Estimates, from a fitted model

Columns: ML-estimated elastic constant C11 [GPa]; ML-estimated modulus of rigidity [GPa]
SrMg(CO3)2 187 40
In2.65Sn0.03Ta4 240 66
Eu6HfO11 238 66
Cd2Sn 67 16
Ga3 Yb1 123 40
Pt₀.₆Cu₀.₄O 253 45
In1.96Sn0.04O3.01 255 64
Al₀.₈Co₆.₃₂W₀.₇₀₄Se₀.₁₇₆ 259 90
SbRh3F14 70 21
Ag1 Cr2 K3 O8 53 13
CrCO3 313 76
Sm₀.₉₈Sc₀.₀₂Au₄Ga 154 31
V₀.₆Mo₀.₄ 345 63
V0.1Cr0.9 380 110
AgCo₀.₉₈Fe₀.₀₂O₂.₀₆ 273 56
cesium magnesium fluoride (CsMgF₃) 84 27
Si2 Yb1 146 50
tellurium diiodide (TeI₂) 20.8 7.6
Bi1 O3 164 53
O4 Ru1 Si1 355 90
I1 La1 O11 S2 Zr2 142 31
O18 Pb1 Te4 Zr2 199 65
ZrNiF6 41.8 25
As₀.₉N₀.₁ 101 27